- Sc<sub>3</sub>Pd (space group No. 63): ML-DFT (r2SCAN) Debye temperature 287 K
- Ba<sub>8</sub>Pd<sub>2</sub>Ag (space group No. 12): ML-DFT (r2SCAN) ε″(633 nm) 8.1
- Ca<sub>2</sub>Zn<sub>3</sub>Ga (space group No. 8): ML-DFT (r2SCAN) universal anisotropy 0.38
- Ca<sub>2</sub>Mg<sub>3</sub>Nb<sub>15</sub>W<sub>10</sub> (space group No. 65): ML-DFT (r2SCAN) volume per atom 18.8 Å³ per atom